# Approximate values from a learned model for real and hypothetical materials

We ran ML-HSE06 on monoclinic Ba1 F7 V1 in No. 11 and found that its estimated bandgap is 4.32 eV.

When wurtzite-structured BeO(11−20) with a Pb(001) overlayer is calculated with ML-r²SCAN+rVV10 with HSE06 band edges, the n-type barrier height is 4.71 eV.